Machine-learning estimates, not calculations

* polar orthorhombic HfO2, interstitial Pd atom in the +1 charge state: ML-predicted HSE06 kinetic barrier to long-range diffusion 1.75 eV
* diamond, Mo(C) diffusing via V(C) in charge state -1: ML-predicted r2SCAN energy barrier for diffusion (excluding formation) 8.38 eV
* BeO (space group P63mc), In interstitial with charge +1, wurtzite: ML-estimated HSE06 migration enthalpy 1.08 eV
* Ga2O3 (space group C2/m), H(i) with charge -1, β-phase: ML-predicted r2SCAN migration barrier 1.03 eV
* 3C-SiC, Re on the Si site paired with a Si vacancy, q = -1: ML-r2SCAN migration barrier 4.18 eV
* ZnSe (space group F-43m), Ti(Zn) diffusing via V(Zn) in the 0 charge state, zinc-blende: ML-predicted r2SCAN migration energy 1.49 eV
* TiO2 (space group P42/mnm), +2 state of Fe_i, rutile: surrogate HSE06 migration barrier 1.25 eV
* YF3 (space group Pnma), B on interstitial sites with charge -1, orthorhombic: surrogate r2SCAN migration barrier 1.03 eV